Output of a DFT surrogate for possibly hypothetical materials.

We ran ML-r²SCAN+rVV10 with HSE06 band edges on the Al (111)/Sc2O3 (110) interface and found that its Schottky barrier Φ_n is 1.45 eV.
We ran ML-r²SCAN+rVV10 on glassy TaCaScOx (Ta:Ca:Sc = 55:36:9) (remark: a learned potential made the glass) and found that its elastic modulus (E) is 87 GPa.
When IrPtCa4 in No. 67 is calculated with ML-r2SCAN meta-GGA, the plasma frequency ω_p is 2.80 eV.
When La4Y2Si2GeS15 in P1 is calculated with ML-r²SCAN+rVV10, the B_0 is 63 GPa.
When Ba2TiO4 (001) on a MgSe (100) substrate is calculated with ML-r²SCAN+rVV10 with HSE06 band edges, the barrier height for holes going from the film to the substrate is -1.95 eV.
We ran ML-r²SCAN on a learned potential's paths on C migration by the vacancy mechanism in CaC2 in P-3m1 (path: the easiest) and found that its barrier height for migration is 1.31 eV.
We ran ML-r²SCAN+rVV10 on PbS (110) deposited on TiPtSn (110) (remark: this method failed a lab check) and found that its work of interfacial separation is 2.04 J/m2.
When HfN (100)/1L GaS is calculated with ML-r²SCAN+rVV10 with HSE06 band edges (remark: this method failed a lab check), the Schottky barrier Φ_n is 0.57 eV.
When the (001) surface of Ta2Sb in P4/nmm is calculated with ML-DFT (PBEsol), the WF is 4.33 eV.
We ran ML-r²SCAN+rVV10 on CaPtO3 (011) deposited on monoclinic ZrO2 (110) (remark: this method failed a lab check) and found that its work of interfacial separation is 2.02 J/m2.
When the (1 0 0) face of gamma-TaON is calculated with ML-r2SCAN meta-GGA, the surface energy per unit area is 1.09 J/m2.
We ran ML-r²SCAN with HSE06's shift on glassy tantalum titanium hafnium oxide (Ti/(Ta+Ti+Hf) = 0.16, Hf/(Ta+Ti+Hf) = 0.06) (remark: a learned potential made the glass; this method failed a lab check) and found that its predicted E_Tauc is 4.47 eV.
We ran ML-HSE06+SOC on AlSb/InAs0.375P0.625 on GaSb(001) (remark: this method failed a lab check) and found that its barrier height for holes going from the first layer to the second layer is 0.33 eV.
When CrMnPmO4 in No. 91 is calculated with ML-r²SCAN+U, the electron effective mass is 1.36 m0.
We ran ML-r2SCAN meta-GGA on amorphous As60Si36Y4 oxide (remark: a learned potential made the glass) and found that its form. energy is -2.33 eV atom⁻¹.
When V_O migration in C19H14NOPS in No. 2 (ion charge: -2, path: the easiest) is calculated with ML-HSE06 on a learned potential's paths, the barrier height for migration is 1.36 eV.
We ran ML-r2SCAN meta-GGA on Zn2MgLa3 in No. 123 and found that its predicted energy gap is 0.00 eV.
When the (1 1 0) face of Ga8Zn6PbSe20 in No. 82 (from the bulk band edges) is calculated with ML-r²SCAN+rVV10, the E_vac − E_VBM is 6.03 eV.
We ran ML-r²SCAN+U on a learned potential's paths on V_Gd migration in MnGd2O4 in No. 142 (ion charge: 2, path: the easiest) and found that its barrier height for migration is 2.25 eV.
We ran ML-r²SCAN+rVV10 on ZrBa4Se6 in No. 167 (for T = 300 K) and found that its κ_L (isotopically pure) is 1.19 W m-1 K-1.
We ran ML-HSE06+SOC on the GaSb/In0.75Ga0.25As0.375Sb0.625 heterojunction on InAs(001) (remark: this method failed a lab check) and found that its barrier height for holes going from the first layer to the second layer is 0.04 eV.
When the AlP0.5625Sb0.4375/In0.875Al0.125P heterojunction on GaAs(001) is calculated with ML-HSE06+SOC (remark: this method failed a lab check), the barrier height for electrons going from the first layer to the second layer is 0.01 eV.
We ran ML-r2SCAN meta-GGA on the (1 2 3) face of inverse spinel TiCo2O4 in No. 74 and found that its E_vac − E_VBM is 4.84 eV.
When a neutral Ge monovacancy in Zr3Ge2 in No. 127 (μ_Ge at the Ge-rich limit) is calculated with ML-r2SCAN meta-GGA, the formation energy E_f is 3.46 eV.
When MoSnIn2O8 in No. 65 is calculated with ML-r2SCAN meta-GGA, the rigidity modulus is 78 GPa.
We ran ML-r2SCAN meta-GGA on the (02-21) face of Ca6Ga2SiSnIr in No. 146 and found that its WF is 2.89 eV.
We ran ML-r²SCAN+rVV10 on the (0 0 1) face of CaBaSiS4 in No. 11 (from the bulk band edges) and found that its E_vac − E_VBM is 3.87 eV.
We ran ML-r²SCAN+rVV10 on glassy Si-B-O-N (cation ratio Si:B = 90:10, N/(N+O) = 0.33) (remark: a learned potential made the glass) and found that its dens. is 2.46 g/cm³.
When LiFeSeTe in C2 is calculated with ML-r²SCAN+rVV10, the electron effective mass is 3.6 m0.
When glassy Sn–Ge–S (28 at.% Sn, 64 at.% Ge and 8 at.% S) is calculated with ML-r²SCAN+rVV10 (remark: a learned potential made the glass), the dens. is 5.49 g/cm³.
We ran ML-r²SCAN+rVV10 on O26H42Sr4 in No. 5 and found that its predicted energy gap is 4.43 eV.
When TiIr6Si5 in Immm is calculated with ML-r2SCAN meta-GGA, the plasma frequency ω_p is 3.96 eV.